CdSe/GaAsSb (Sb content 43.75%) on a (001) ZnTe substrate
functional: ML-HSE06+SOC
remark: this method failed a lab check
barrier height for holes going from CdSe to GaAs₀.₅₆₂₅Sb₀.₄₃₇₅: -1.24 eV